Neural-network predictions for possibly hypothetical materials (not simulated directly)

Compound  Symmetry  Case  Method  E_form [eV]
TlPd2S2O  C2/m  neutral vacancy on the palladium sublattice, Pd-rich regime  ML-r2SCAN  1.6
Dy3GaO6  Cmc21  neutral vacancy on the oxygen sublattice, O-rich regime  ML-r2SCAN  5.1
Ti6SnC4  Pbca  neutral C vacancy, C-rich  ML-r2SCAN  2.5
Ca2Ac2RuHg2  C2/m  neutral vacancy on the ruthenium sublattice, Ru-rich regime  ML-r2SCAN  0.4